According to ML-r²SCAN, orthorhombic Co11Al8Mg2La3 (#47) has an ε_2^inter(1.25 eV) of 29.7. At the ML-r²SCAN level, tetragonal AgIrY2C (#123) shows an ε_2^inter(1.25 eV) of 17.2. At the ML-r²SCAN level, YIn2Si6 (P6/mmm) shows an ε_2^inter(1.25 eV) of 45.2. At the ML-r²SCAN level, Sr3Li2Sn4As13Au15 (P-4) shows an ε_2^inter(1.25 eV) of 17.3. At the ML-r²SCAN level, tetragonal Mg3La4O4S4 (#121) shows an ε_2^inter(1.25 eV) of 2.71. According to ML-r²SCAN, monoclinic Ru7Ga20Zn2Ti2Zr6 (#12) has an ε_2^inter(1.25 eV) of 31.4. According to ML-r²SCAN, monoclinic Ir3GaMg3Ba3 (#11) has an ε_2^inter(1.25 eV) of 23.1. According to ML-r²SCAN, cubic CdHg2Er (#225) has an ε_2^inter(1.25 eV) of 35.4. At the ML-r²SCAN level, tetragonal FeY2Ag (#99) shows an ε_2^inter(1.25 eV) of 25.1. At the ML-r2SCAN+rVV10 level, hexagonal Ca2Pd (#186) shows an ε_2^inter(1.25 eV) of 24.2. At the ML-r²SCAN level, rhombohedral CdSrY4 (#166) shows an ε_2^inter(1.25 eV) of 23.7. According to ML-r²SCAN, tetragonal Sn3Zn3Ti8Sc4C3 (#123) has an ε_2^inter(1.25 eV) of 23.3. At the ML-r²SCAN level, BaCaLa2Zn2Ag12 (P3m1) shows an ε_2^inter(1.25 eV) of 28.8. According to ML-r²SCAN, Y4Zn2Ga6B4W (P-31m) has an ε_2^inter(1.25 eV) of 29.1. According to ML-r²SCAN, tetragonal Fe5Mg4 (#139) has an ε_2^inter(1.25 eV) of 28.0. According to ML-r²SCAN, hexagonal LaZn3BPd5Ru2 (#191) has an ε_2^inter(1.25 eV) of 30.7.